Surrogate-model predictions

crystal & space group & system & theory & remark & result \\
\hline
ZB indium phosphide & - & (Ta$_{\mathrm{In}}$–F$_{\mathrm{P}}$) defect complex & ML-estimated HSE06 & - & complex binding energy for neutral defects (energy released on pairing) 0.88 eV \\
rutile tin dioxide & P4$_2$/mnm, tetragonal & Ta hopping between interstitial positions, charge state +2 & ML-estimated HSE06 & - & migration barrier 1.58 eV \\
2H-aluminum nitride & - & (Cr$_{\mathrm{i}}$–V$_{\mathrm{Al}}$) defect complex & ML-HSE06 & shallow levels aren't counted & E(−1/−2) - E$_{VBM}$ 3.67 eV \\
zircon-type hafnium silicate & I4$_1$/amd, tetragonal & C hopping between interstitial positions, charge state +2 & ML-estimated r2SCAN & - & migration barrier 1.79 eV \\
ZnTe & F-43m & Si migration by the interstitial mechanism, zinc-blende, charge +2 & surrogate r2SCAN & - & migration barrier 0.74 eV \\
cubic gallium phosphide & - & (Ti$_{\mathrm{Ga}}$–Sn$_{\mathrm{Ga}}$) defect complex & surrogate HSE06 & - & complex binding energy for (Sn$_{\mathrm{Ga}}$-Ti$_{\mathrm{Ga}}$)$^{•}$ from Sn$_{\mathrm{Ga}}^{•}$ + Ti$_{\mathrm{Ga}}^{×}$ (energy released on pairing) 0.06 eV \\
beta-silicon nitride & - & (Ge$_{\mathrm{Si}}$–Ag$_{\mathrm{Si}}$) defect complex & estimated HSE06 & - & complex binding energy for neutral defects (energy released on pairing) 0.08 eV \\
diamond-cubic silicon & Fd-3m, cubic & Co hopping between interstitial positions, charge state -1 & ML-estimated r2SCAN & - & migration barrier 0.35 eV \\